Learned estimates of DFT results (not simulated directly)

Hf1 O4 Pd1 (C2/m, no. 12), Co incorporated on the Pd sublattice / ML-r2SCAN+rVV10 with HSE06 band edges (remark: further charges may be stable) / E(+/0) - E_VBM: 0.60 eV
Bi1 Rh1 S1 (P213, no. 198), interstitial H / ML-hybrid DFT (HSE06) (remark: further charges may be stable) / E(+/0) - E_VBM: 0.88 eV
B1 F1 Mg2 O3 (Pnma, no. 62), Te incorporated on the F sublattice / ML-hybrid DFT (HSE06) (remark: further charges may be stable) / E(+/0) - E_VBM: 2.35 eV
Cu2 Mg1 O4 (I41/a, no. 88), C incorporated on the O sublattice / ML-hybrid DFT (HSE06) (remark: further charges may be stable) / E(+/0) - E_VBM: 1.71 eV
O4 V1 Y1 (P21/c, no. 14), vanadium vacancy defect / ML-r2SCAN with HSE06 band edges (remark: further charges may be stable) / E(+/0) - E_VBM: 2.46 eV
Cd2 Ge1 P4 Si1 (I-4, no. 82), Ge vacancy defect / ML-r2SCAN with HSE06 band edges (remark: further charges may be stable) / E(+/0) - E_VBM: 0.70 eV
Ce3 N2 O6 Pa1 Tl1 (Cm, no. 8), F incorporated on the O sublattice / ML-r2SCAN with HSE06 band edges (remark: further charges may be stable) / E(+/0) - E_VBM: 1.83 eV
As1 In1 O4 (I41/amd, no. 141), Mo incorporated on the As sublattice / ML-hybrid DFT (HSE06) (remark: further charges may be stable) / E(+/0) - E_VBM: 3.56 eV